Machine-learning estimates:

We ran ML-r²SCAN on the (02-21) face of Zn8InP4AuO20 (R-3m) and found that its E_surf is 0.82 J/m2.
We ran ML-r²SCAN+rVV10 on the (30-34) face of Ba3MgSb5 (P63/mcm) and found that its E_surf is 0.55 J/m2.